All values below are estimates from a machine-learned model of what the named method would give, not calculations or measurements. Some random noise has been added.

Here the incremental binding energy (separate cluster and interstitial minus the combined complex, all neutral) for the hafnium interstitial trapped by the vacancy-dopant cluster C4V in Si is given by ML-predicted DFT-HSE06 as 6.0 eV.
For the defect in Si (elemental silicon) made by adding an extra gold atom between lattice sites to a vacancy with one In on neighbouring lattice sites, we find the ML-predicted DFT-HSE06 trapping energy (energy released when the neutral cluster binds one more neutral interstitial) to be 4.7 eV.
Within the ML-predicted DFT-r2SCAN approximation, the solute segregation energy (energy with the dopant at its preferred interface site less that with it in the semiconductor) for a single ruthenium interstitial placed at the a-HfTiO4-on-Si(100) interface (remark: an idealized interface; a learned potential made the glass) takes the value -0.2 eV.
With exchange and correlation described by ML-predicted DFT-HSE06, the neutral-interstitial binding energy for an interstitial palladium atom held at a complex of one vacancy and one As on adjoining lattice sites in diamond-cubic Ge is 3.1 eV.
ML-predicted DFT-HSE06 predicts the E_bind (neutral defects, energy cost of separating the pair) for Ge on Sr's site next to interstitial Hf in tetragonal SrTiO3 (I4/mcm) to be 3.40 eV.
For the relaxed work of adhesion of ScB2(10-11) (aluminium diboride structure) coated with Cu(001), with 6.0 silicon atoms per square nanometre at the boundary (remark: not checked against measurements), ML-predicted DFT-r2SCAN yields 2.46 J/m².
Density functional theory with ML-predicted DFT-HSE06 puts the defect binding energy (pair and separate parts all uncharged, positive means bound) for one cobalt atom adsorbed on the sheet directly beside the nickel adatom in 1L WS2 at 1.40 eV.
With the ML-predicted DFT-HSE06 functional, the binding energy of the complex for neutral pair from neutral constituents (energy released on pairing) for the V_Zr-Ga_Hf associate in ordered Hf0.5Zr0.5O2 (Pc, #7, an ordered alloy) works out to 0.73 eV.
As for Si on Sb's site next to interstitial Pt in zinc-blende GaSb (F-43m), the binding energy (positive if they attract) (between neutral defects) with ML-predicted DFT-HSE06 comes out at 0.8 eV.
Note that the ML-predicted DFT-r2SCAN work of adhesion (energy per area to part the interface into relaxed surfaces, leaving the impurity where the energy is lower) for the Mo(110)/TiN(110) (rock salt structure) boundary decorated with an amount of boron equivalent to 1/2 ML (remark: not checked against measurements) is about 3.6 J/m².
Estimated solute segregation energy (energy with the dopant at its preferred interface site less that with it in the semiconductor) for the Ga/SiGe(100) interface with an extra chlorine atom between lattice sites (remark: an idealized interface) (ML-predicted DFT-r2SCAN): -3.41 eV.
Note on the silver adatom paired with indium substituting for Mo at nearest-neighbour distance in 1L MoSe2: association energy (energy released on pairing, with all species neutral) with ML-predicted DFT-HSE06 is about 1.68 eV.
ML-predicted DFT-HSE06 | the first-neighbour pair formed by substitutional zinc on the Mo site and palladium substituting for Mo in 1L MoS2 | neutral-state binding energy | 1.1 eV
The value we adopt for the ML-predicted DFT-r2SCAN segregation energy (final minus initial energy as the dopant leaves the semiconductor interior for the best interface site) of substitutional arsenic on the Si site in the interfacial region of Mo3Si/SiGe(110) (remark: an idealized interface) is -0.8 eV.
At the ML-predicted DFT-HSE06 level, the total association energy (energy released when the vacancy and all dopants come together, all species neutral) for the Ge2PV cluster in diamond cubic Si is 2.7 eV.
Entry for a Zr_Ge-Zn_i pair in diamond-cubic Ge: ML-predicted DFT-HSE06 binding energy (positive if they attract) (between neutral defects) = 2.8 eV.
For lanthanum incorporated on the yttrium sublattice neighboring a cobalt interstitial defect (La_Y–Co_i) in cubic yttria (Ia-3, #206), we find the ML-predicted DFT-HSE06 complex binding energy for neutral pair from neutral constituents (isolated defects minus complex) to be 1.01 eV.
Within the ML-predicted r2SCAN+rVV10 approximation, the work of separation (relaxed separated slabs minus the joined interface, per unit area, with the impurity on its preferred side) for W(110) on B-terminated ScB2(11-21) (aluminium diboride structure) with 1/3 ML of fluorine where the two meet (remark: this method has passed no lab check, and failed one on pairs that react) takes the value 2.4 J/m².
